A fitted model's guesses for possibly hypothetical materials.

Co4Ta2O9 (cobalt tantalum oxide) (P-3c1, #165), at 300 K
functional: ML-r2SCAN+U
Wigner coherence term as a percentage of total κ_L: 11

Ca24Mg7HgO32 (Fmmm), at 300 K
functional: ML-r²SCAN
Wigner coherence term as a percentage of total κ_L: 16

spiroffite-type Co2Te3O8, at 300 K
functional: ML-r2SCAN+U
Wigner coherence term as a percentage of total κ_L: 15

TlCa8Cr7F40 (thallium calcium chromium fluoride) (P-1, #2), at 300 K
functional: ML-r2SCAN+U
Wigner coherence term as a percentage of total κ_L: 43

BaZrS3 (barium zirconium sulfide) (Pnma, #62), at 300 K
functional: ML-r²SCAN
Wigner coherence term as a percentage of total κ_L: 21

Fe11Cu9PS19 (P-42m, #111), at 300 K
functional: ML-r²SCAN
Wigner coherence term as a percentage of total κ_L: 3

Ca5SiRuO8F2 (P1), at 300 K
functional: ML-r²SCAN
Wigner coherence term as a percentage of total κ_L: 37

ordered Cd0.5Mg0.5Se (Pmc21, #26), at 300 K
functional: ML-r²SCAN
Wigner coherence term as a percentage of total κ_L: 2

KZn(CO3)F (P-6c2, #188), at 300 K
functional: ML-r²SCAN
Wigner coherence term as a percentage of total κ_L: 31

Sc4MoWO12 (P-1), at 300 K
functional: ML-r²SCAN
Wigner coherence term as a percentage of total κ_L: 21

LaCuMgTe3 (lanthanum copper magnesium telluride) (P21/m, #11), at 300 K
functional: ML-r²SCAN
Wigner coherence term as a percentage of total κ_L: 12

Zn3In2Se6 (zinc indium selenide) (R3, #146), at 300 K
functional: ML-r2SCAN+rVV10
Wigner coherence term as a percentage of total κ_L: 2